Q: What does ML-r2SCAN+rVV10 give for Y5GaBi4 (I4/m)?
A: The absorption cross section per unit volume of a small sphere in water from 400 to 700 nm is 13.9 μm²/μm³.

Q: What does ML-r2SCAN give for Zr8MnB3As2N6 (P1)?
A: The absorption cross section per unit volume of a small sphere in water from 400 to 700 nm is 14.0 μm²/μm³.

Q: What does ML-r2SCAN give for InSrLa (Imm2)?
A: The absorption cross section per unit volume of a small sphere in water from 400 to 700 nm is 23.4 μm²/μm³.

Q: What does ML-r2SCAN give for NiPtBe<sub>2</sub> (P4/mmm)?
A: The absorption cross section per unit volume of a small sphere in water from 400 to 700 nm is 18.7 μm²/μm³.